monolayer PdS2 on VN(100) | ML-r2SCAN+rVV10 with HSE06 band edges (remark: this method failed a lab check) | electron barrier 0.43 eV
ZrTe2 contact to 1L ZrNCl | ML-r2SCAN+rVV10 with HSE06 band edges (remark: this method failed a lab check) | electron barrier 0.40 eV
monolayer ZrS2 on PdTe2 | ML-r2SCAN+rVV10 with HSE06 band edges (remark: this method failed a lab check) | electron barrier 0.30 eV
TiSe2 contact to 1L WSi2N4 | ML-r2SCAN+rVV10 with HSE06 band edges (remark: this method failed a lab check) | electron barrier 2.32 eV
Sb (01-12) contact to 1L PtSe2 | ML-r2SCAN+rVV10 with HSE06 band edges (remark: this method failed a lab check) | electron barrier 0.59 eV
Sn (100) contact to 1L MoSSe (Se side down) | ML-r2SCAN+rVV10 with HSE06 band edges (remark: this method failed a lab check) | electron barrier 0.84 eV
Al (100) contact to 1L TiS3 | ML-r2SCAN+rVV10 with HSE06 band edges (remark: this method failed a lab check) | electron barrier 0.10 eV
ZrSiSe contact to 1L SnS2 | ML-r2SCAN+rVV10 with HSE06 band edges (remark: this method failed a lab check) | electron barrier 0.28 eV
CuZn (110) contact to 1L PdSe2 | ML-r2SCAN+rVV10 with HSE06 band edges (remark: this method failed a lab check) | electron barrier 0.94 eV
Ir (100) contact to 1L MoSi2N4 | ML-r2SCAN+rVV10 with HSE06 band edges (remark: this method failed a lab check) | electron barrier 1.28 eV
Cd (10-10) contact to 1L HfS2 | ML-r2SCAN+rVV10 with HSE06 band edges (remark: this method failed a lab check) | electron barrier 0.25 eV
TiS2 contact to 1L GeSe | ML-r2SCAN+rVV10 with HSE06 band edges (remark: this method failed a lab check) | electron barrier 1.83 eV